Values estimated by a neural network for possibly hypothetical materials (not calculations):

We ran ML-r²SCAN+rVV10 on BaCa2PbI8 [I41md, #109] and found that its hole mass is 1.86 m₀.

We ran ML-r²SCAN on PoTeSe [Cmc21] and found that its hole mass is 0.33 m₀.